Predictions of a model fitted to DFT for possibly hypothetical materials

| formula | symmetry | system | functional | remark | result |
|---|---|---|---|---|---|
| (4 1 1) La2SiAs2O2 surface | Ibam | - | ML-r2SCAN | - | surface energy per unit area 0.73 J/m² |
| BaLu14Zr7Se35I2O6 | Ima2 | - | ML-r2SCAN, quasi-harmonic to first order | - | average linear CTE at 300 K (r2SCAN) 10.3 10⁻⁶/K |
| (0 1 0) La2IrSn3 surface | Cm | - | ML-r2SCAN | - | vacuum work function 3.66 eV |
| Na6Sr2HgO6 | R-3 | - | ML-PBEsol | - | B_0 63 GPa |
| YMn2SnN | Cmcm | - | ML-r2SCAN | - | plasma energy 2.02 eV |
| In0.1875Al0.6875Ga0.125As/Cd0.5Zn0.5S interface, (110) orientation, at the in-plane lattice constant of Ge | - | - | ML-HSE06 with spin–orbit coupling | this method failed a lab check | conduction band offset (Zn0.5Cd0.5S relative to In0.1875Al0.6875Ga0.125As) -0.55 eV |
| Ca3AsCl3 | Pm-3m | Sc-for-Ca substitution | ML-HSE06 | further charges may be stable | (0/+1) charge transition level above the VBM 2.10 eV |
| CuPa2O6 | Pbcn | Ba on Cu's site, in the growth that favours it most | ML-r2SCAN with HSE06 band edges | further charges may be stable | defect formation energy with E_F halfway between the VBM and CBM 2.73 eV |
| Cs2PtCl6(110) on top of cubic CdS(110) | - | - | ML-r2SCAN+rVV10 with HSE06 band edges | - | valence band offset (Cs2PtCl6 relative to CdS) -1.48 eV |
| Gd2MgVO6 | P21/c | - | ML-HSE06 | - | estimated electronic band gap 2.75 eV |
| Er2HfSn3N6O23 | P21/c | - | ML-r2SCAN+rVV10 | - | effective mass of holes 7.0 mₑ |
| YCo3 | Pm-3m | - | ML-r2SCAN | - | direction-averaged coefficient of linear thermal expansion (CLTE) at 300 K 17.3 10⁻⁶/K |
| (10-10) Ba3Fe2CrO9 surface | P63mc | - | ML-RPBE | - | N adsorption energy (RPBE) 1.79 eV |
| SrCaO2As2 | P63/mmc | - | ML-r2SCAN | - | formation energy from the elements -2.08 eV/atom |
| P63/mmc BN(0001) on Fm-3m YN(100) | - | - | ML-r2SCAN+rVV10 with HSE06 band edges | - | valence band offset (BN relative to YN) -3.15 eV |
| amorphous SiO2/HfO2 stack with an oxide layer whose cations are 75% silver and 25% yttrium | - | - | ML-r2SCAN | a learned potential made the glass; this method failed a lab check; the HfO2 is largely crystalline | Vth change -0.892 V |